{"formula": "Hf2Mg6ZrAl3In6", "sg": "Cmmm", "xc": "ML-HSE06", "estimated electronic band gap [eV]": 0.00}
{"formula": "Cl4 Re1", "sg": "No. 12", "xc": "ML-HSE06", "estimated electronic band gap [eV]": 2.13}
{"formula": "Fe1 Ga1 Ge2 O8", "sg": "No. 12", "xc": "ML-HSE06", "estimated electronic band gap [eV]": 1.57}
{"formula": "O4 Sc7 Y1", "sg": "No. 217", "xc": "ML-HSE06", "estimated electronic band gap [eV]": 0.00}
{"formula": "Ce1 Ga1 O14 Sr1 Ti5", "sg": "No. 216", "xc": "ML-HSE06", "estimated electronic band gap [eV]": 1.85}
{"formula": "As4 Sn3", "sg": "No. 215", "xc": "ML-HSE06", "estimated electronic band gap [eV]": 0.75}
{"formula": "Na3 Pa1 S6 Sr2", "sg": "No. 12", "xc": "ML-HSE06", "estimated electronic band gap [eV]": 3.39}
{"formula": "B₄H₁₄C₉N₈O₅", "sg": "No. 43", "xc": "ML-HSE06", "estimated electronic band gap [eV]": 5.40}
{"formula": "CsNa4F5", "sg": "C2/m", "xc": "ML-HSE06", "estimated electronic band gap [eV]": 7.91}
{"formula": "Ag1 Cd1 In1 Se3", "sg": "No. 8", "xc": "an ML model of an optimally tuned hybrid with spin-orbit coupling", "estimated electronic band gap [eV]": 1.01}
{"formula": "Ni1 P2 S6", "sg": "No. 33", "xc": "ML-HSE06", "estimated electronic band gap [eV]": 1.73}
{"formula": "Mo2 O6 Ra1", "sg": "No. 58", "xc": "ML-HSE06", "estimated electronic band gap [eV]": 0.81}
{"formula": "Lu1 Sr1 Te3 Tl1", "sg": "No. 146", "xc": "an ML model of an optimally tuned hybrid with spin-orbit coupling", "estimated electronic band gap [eV]": 1.84}
{"formula": "Ag1 Br2 Cu1", "sg": "No. 8", "xc": "ML-HSE06", "estimated electronic band gap [eV]": 2.30}
{"formula": "Ba3 O9 Rh2 W1", "sg": "No. 194", "xc": "ML-DD-RSH-CAM with spin-orbit coupling", "estimated electronic band gap [eV]": 3.73}
{"formula": "C₂₁H₁₆FN", "sg": "No. 2", "xc": "ML-HSE06", "estimated electronic band gap [eV]": 3.36}
{"formula": "C₁₃H₁₆ClNOS", "sg": "No. 2", "xc": "ML-HSE06", "estimated electronic band gap [eV]": 4.20}
{"formula": "Ga1 O7 Sc1 Zn4", "sg": "No. 194", "xc": "ML-HSE06", "estimated electronic band gap [eV]": 3.31}
{"formula": "O4 Rh1 Sc1 Sr1", "sg": "No. 107", "xc": "ML-HSE06", "estimated electronic band gap [eV]": 2.24}
{"formula": "Ni1 O3 Rb2", "sg": "No. 63", "xc": "ML-PBE0", "estimated electronic band gap [eV]": 3.04}
{"formula": "Al1 O8 Rb1 S2", "sg": "No. 164", "xc": "ML-HSE06", "estimated electronic band gap [eV]": 7.60}
{"formula": "CdSnAsP", "sg": "Cc", "xc": "ML-HSE06", "estimated electronic band gap [eV]": 0.73}
{"formula": "CaZnScAlS5", "sg": "Pm", "xc": "ML-HSE06", "estimated electronic band gap [eV]": 2.28}
{"formula": "Be1 Hg1 Se2", "sg": "No. 122", "xc": "ML-HSE06", "estimated electronic band gap [eV]": 1.90}